Machine-learning estimates, not calculations

Q: What does ML-estimated HSE06 hybrid DFT give for the complex formed by Sc incorporated on the Hf sublattice and Lu incorporated on the Hf sublattice in ferroelectric orthorhombic hafnium dioxide (remark: shallow levels aren't counted)?
A: The (+/2+) defect level above the top of the valence band is 0.41 eV.

Task: estimate the ML-predicted HSE06 hybrid DFT result for the complex formed by Ti incorporated on the Al sublattice and Si incorporated on the Al sublattice in θ-aluminium oxide (C2/m, no. 12) (remark: shallow levels aren't counted).
Answer: (-/0) defect level above the top of the valence band 6.47 eV

Q: What does ML-predicted HSE06 hybrid DFT give for the complex formed by an interstitial Ni atom and Li incorporated on the Si sublattice in 4H-carborundum (P6₃mc, no. 186)?
A: The E_bind for neutral pair from neutral constituents (positive means attraction) is 2.89 eV.

Q: What does ML-HSE06 hybrid DFT give for the complex formed by Sc incorporated on the Ga sublattice and C incorporated on the O sublattice in beta-gallia (remark: shallow levels aren't counted)?
A: The (2+/3+) defect level below the bottom of the conduction band is 1.95 eV.

Q: What does estimated HSE06 hybrid DFT give for the complex formed by Mg incorporated on the In sublattice and Cl incorporated on the O sublattice in bixbyite indium sesquioxide (remark: shallow levels aren't counted)?
A: The (0/+) defect level above the top of the valence band is 0.33 eV.

Task: estimate the ML-estimated HSE06 hybrid DFT result for the complex formed by an interstitial vanadium atom and S incorporated on the N sublattice in wurtzite gallium mononitride (P6₃mc, no. 186).
Answer: E_bind for (S_{N}-vanadiumᵢ)× from S_{N}• + vanadiumᵢ× + e⁻ (positive means attraction) 0.2 eV